AcAg3S3 (R-3), (0001) surface by ML-DFT-r2SCAN → ionization energy 5.45 eV
Ba₂Sn₃O₈ (P6₃mc), (112̄0) facet by ML-DFT-r2SCAN → ionization energy 5.41 eV
NaSrGaO₃ (Pna2₁), (100) facet by ML-DFT-r2SCAN → ionization energy 4.53 eV
Lu₃RhO₆ (Ia3̄), (111) facet by ML-r2SCAN+rVV10 → ionization energy 4.64 eV